{"formula": "Fe(110) on ZrO2(111) (baddeleyite structure)", "xc": "ML-r2SCAN+rVV10 with HSE06 band edges", "Schottky barrier Φn [eV]": 1.3}
{"formula": "Ge6 Hf5 Sc1", "sg": "R3m", "xc": "ML-r²SCAN", "unscreened plasma frequency [eV]": 2.9}
{"formula": "HgGe2Se", "sg": "R3m", "xc": "ML-r2SCAN+rVV10", "bulk modulus B0 [GPa]": 38}
{"formula": "P-6m2 InSe(0001) on Pm-3m TlCl(110)", "xc": "ML-r2SCAN+rVV10 with HSE06 band edges", "valence band offset (InSe relative to TlCl) [eV]": 0.3}
{"formula": "TaTc on amorphous ZrO2", "xc": "ML-r²SCAN", "remark": "a learned potential made the glass; this method failed a lab check", "eWF [eV]": 4.0}
{"formula": "As3 O25 P2 V5", "sg": "R-3", "xc": "ML-GW (G0W0 from r2SCAN)", "estimated E_gap [eV]": 3.5}
{"formula": "Ga3 La12 Si4 Zn9 Zr4(112) surface", "sg": "P4/mmm", "xc": "an ML model of the study of adsorption in HSE06 (starting from r2SCAN's structures)", "adsorption energy E_ads of O at the HSE06 level [eV]": -2.9}
{"formula": "Lu3 Nb4 O24 Sc1 Sn4", "sg": "P-1", "xc": "ML-r2SCAN and HSE06", "high-frequency relative permittivity": 4.4}
{"formula": "Cd1 Hg1 Mg2 S4", "sg": "I-42m", "xc": "ML-r2SCAN+rVV10", "modulus of rigidity (G) [GPa]": 17}
{"formula": "Ba5 La1 O6(110) surface", "sg": "C2/m", "xc": "ML-RPBE", "Cl adsorption energy (RPBE) [eV]": -2.5}
{"formula": "Zn2Fe3Te9Mo9O3", "sg": "F-43m", "xc": "ML-r2SCAN+rVV10", "bulk modulus B0 [GPa]": 85}
{"formula": "LaGa2(10-11)/Bi2Se3O10(100) junction", "xc": "ML-r2SCAN+rVV10", "remark": "this method failed a lab check", "ideal work of separation (W_sep) [J/m^2]": 1.8}
{"formula": "Al1 Ga1 La1(10-11) surface", "sg": "P63/mmc", "xc": "ML-r²SCAN", "work function [eV]": 3.2}
{"formula": "As8 Cu1 S7 Si8", "sg": "C2", "xc": "ML-r2SCAN+rVV10", "bulk modulus B0 [GPa]": 34}
{"formula": "H1 O3 Sb1", "sg": "P21/c", "xc": "ML-r²SCAN", "mh [m_0]": 6}
{"formula": "magnesium dihydroxide (Mg(OH)2)", "sg": "P21/c", "xc": "ML-r²SCAN", "remark": "without LO-TO splitting", "highest-frequency Γ mode without LO–TO splitting [cm⁻¹]": 3775}